Neural-network predictions for possibly hypothetical materials (not simulated directly)

MgGeAs2 (space group I-42d), (101) surface by ML-r²SCAN => filled surface states above valence top 0.239 eV
hexagonal La₂ZnGaSi₆Ir₂ (space group P6̄m2) by ML-r²SCAN => transverse sound speed 2.68 km/s
NaCa3Mn4HBi8O23 (space group P1) by ML-r2SCAN+U => lead of parallel spins over the best other order -3 meV per magnetic atom
cubic Si₆In₂B (space group Fm3̄m) by ML-r²SCAN => bulk over shear modulus 2.40
monoclinic C₉H₆NS (space group Pc) by ML-r2SCAN+rVV10 => distance to the next conduction band 0.01 eV
hexagonal manganese mononitride (MnN) (space group P6̄m2) by ML-r²SCAN => zero point energy 63.3 meV/atom
La2PdZn2 (space group C2/m) by ML-r²SCAN (remark: probably metallic, and in good metals electrons carry most of the heat) => minimum lattice thermal conductivity 0.400 W/(m K)
monoclinic Ba₂SnSbAs (space group P2₁/m) by ML-r2SCAN+rVV10 => interband ε2 (1.5 eV) 6.5